A fitted model's guesses for materials that may not exist:

[ML-r2SCAN+rVV10 with HSE06 band edges] PbF₂(110) with an Al(001) overlayer: electron barrier = 1.9 eV
[ML-r2SCAN+rVV10 with HSE06 band edges] Mo(110) on MgO(110) (rock salt structure): electron barrier = 2.6 eV
[ML-r2SCAN+rVV10 with HSE06 band edges] SrHfO₃(001) with a Cu₃Au(111) overlayer: electron barrier = 2.3 eV
[ML-r2SCAN+rVV10 with HSE06 band edges] layered boron nitride-type BN(0001) with a Cd(0001) overlayer: electron barrier = 2.7 eV
[ML-r2SCAN+rVV10 with HSE06 band edges] ZrSiO₄(101) with a Pt₃Sn(111) overlayer: electron barrier = 3.5 eV
[ML-r2SCAN+rVV10 with HSE06 band edges] Co(0001) on HfO2(100) (polar orthorhombic hafnia structure): electron barrier = 2.1 eV
[ML-r2SCAN+rVV10 with HSE06 band edges] Cr(110) on SiC(10−10) (4H structure): electron barrier = 1.5 eV
[ML-r2SCAN+rVV10 with HSE06 band edges] La-terminated La₂SiO₅(010) with a Tl(0001) overlayer: electron barrier = 2.2 eV